Neural-network predictions for real and hypothetical materials:

We ran ML-DFT-r2SCAN on amorphous cobalt-lanthanum-boron (84 at.% Co, 5 at.% La and 11 at.% B) (remark: a learned potential made the glass; the modulus is about 15% above a fully relaxed glass's) and found that its Young's modulus of elasticity is 135 GPa. We ran ML-r²SCAN+rVV10 on non-crystalline germanium-antimony-selenium (29 at.% Ge, 21 at.% Sb and 50 at.% Se) (remark: a learned potential made the glass) and found that its Young's modulus of elasticity is 24.9 GPa. When non-crystalline Al-Hf-Y-O (cation ratio Al:Hf:Y = 44:29:27) is calculated with ML-r²SCAN+rVV10 (remark: a learned potential made the glass), the Young's modulus of elasticity is 136 GPa. When non-crystalline Ti-Nb-Ge-O (cation ratio Ti:Nb:Ge = 53:25:22) is calculated with ML-r²SCAN+rVV10 (remark: a learned potential made the glass), the Young's modulus of elasticity is 89 GPa. When non-crystalline germanium-arsenic-tellurium-selenium (48 at.% Ge, 19 at.% As, 19 at.% Te and 14 at.% Se) is calculated with ML-r²SCAN+rVV10 (remark: a learned potential made the glass), the Young's modulus of elasticity is 36.4 GPa. We ran ML-r²SCAN+rVV10 on non-crystalline Li-Nb-B-O (cation ratio Li:Nb:B = 45:45:10) (remark: a learned potential made the glass) and found that its Young's modulus of elasticity is 73 GPa. When amorphous Y48Zr28Lu13Ti11 oxide is calculated with ML-r²SCAN+rVV10 (remark: a learned potential made the glass), the Young's modulus of elasticity is 123 GPa. We ran ML-r²SCAN+rVV10 on amorphous Ge23Sb20Se55S2 (remark: a learned potential made the glass) and found that its Young's modulus of elasticity is 20.1 GPa.